Estimates, from a fitted model

Columns: ML-estimated direct gap [electron volts]; ML-estimated Debye characteristic temperature [K]; ML-estimated fundamental band gap [eV]
N1 Sb1 Zn3: 0.76 270 0.54
In6 Pb1 Se10: 1.82 180 1.58
La₁.₁Bi₀.₉S₃ [C2/m, monoclinic]: 1.43 240 1.01
Al₀.₁₉Ga₁.₈₁O₃: 5.28 570 5.11
Rh1 Sb1 Ti1 [F-43m, cubic]: 2.26 330 1.47
Ca1 Ge1 N2: 4.43 510 3.71
GeH₆Cu₃PtS₄C₂: 2.33 270 2.01
ScAgS2: 2.65 260 2.07